tetragonal Y8In8Fe3Tc [#123] by ML-DFT (r2SCAN) -> universal anisotropy index 0.81
tetragonal Hf4Pt3 [#139] by ML-DFT (r2SCAN) -> universal anisotropy index 0.57
tetragonal Cu3ZnAs4O14 [#83] by ML-DFT (r2SCAN) -> universal anisotropy index 1.67
trigonal V2FeIr [#165] by ML-DFT (r2SCAN) -> universal anisotropy index 0.30
MgRu2Si2 [P4/mbm] by ML-DFT (r2SCAN) -> universal anisotropy index 0.71
rhombohedral Ag7CuF12 [#148] by ML-r2SCAN+U -> universal anisotropy index 0.74
trigonal Ni4Cu3Ga2 [#164] by ML-DFT (r2SCAN) -> universal anisotropy index 2.68
hexagonal HoNiSr [#189] by ML-DFT (r2SCAN) -> universal anisotropy index 0.42
tetragonal Ca2CoScPO3 [#129] by ML-DFT (r2SCAN) -> universal anisotropy index 0.46
Hf2Ni3 [R-3m] by ML-DFT (r2SCAN) -> universal anisotropy index 1.56
La10Mo3O24 [C2] by ML-DFT (r2SCAN) -> universal anisotropy index 0.167
ZrGa4Ge6 [I-42m] by ML-DFT (r2SCAN) -> universal anisotropy index 0.59